Predictions of a model fitted to DFT for real and hypothetical materials (not simulated directly).

At the ML-r²SCAN level, a (101) slab of ScFeSiB5 (#12) shows a surface energy of 1.99 J/m².
According to ML-r²SCAN, a (001) slab of Y18In4Ga3Si2 (#71) has a surface energy of 1.14 J/m².
At the ML-r2SCAN+rVV10 level, a (10-16) slab of Pr2NCl (#194) shows a surface energy of 1.07 J/m².
According to ML-r²SCAN, a (110) slab of KSr3Ta4O12 (#204) has a surface energy of 1.37 J/m².
At the ML-r²SCAN level, a (211) slab of Be2Ga2O5 (#46) shows a surface energy of 1.15 J/m².
At the ML-r²SCAN level, a (100) slab of Zr3NiRh2 (#65) shows a surface energy of 1.70 J/m².
According to ML-r²SCAN, a (001) slab of Ca6La8Y2Pd13Au (#59) has a surface energy of 0.57 J/m².
According to ML-r²SCAN, the (011) surface of La6Zn3Mo2Rh2N5 (P1) has a surface energy of 1.09 J/m².
At the ML-r²SCAN level, a (20-1) slab of CoLu2Se2S2 (#8) shows a surface energy of 0.49 J/m².
At the ML-r²SCAN level, a (101) slab of Sr2SnGe2O7 (#113) shows a surface energy of 0.65 J/m².
At the ML-r²SCAN level, a (111) slab of Pt7Mg (#225) shows a surface energy of 1.64 J/m².
According to ML-r²SCAN, a (111) slab of palladium disulfide (#205) has a surface energy of 0.48 J/m².